Estimated by a model fitted to DFT

monoclinic HfO2 (P21/c), Al on Hf's site next to P on Hf's site by ML-predicted HSE06 -> binding energy of the complex (> 0 is attractive) for Al_Hf[1-] + P_Hf[1-] -> (Al_Hf-P_Hf)[2-] 0.23 eV